1. HfGa$_{3}$ in contact with AlGaSb$_{2}$(110): ML-r²SCAN with HSE06 band edges (remark: this method failed a lab check) n-type Schottky barrier 0.5 eV
2. Rb3Y3HfS8 (R-3m), (10-14) surface, from the bulk band edges: ML-r²SCAN+rVV10 ionization energy 5.0 eV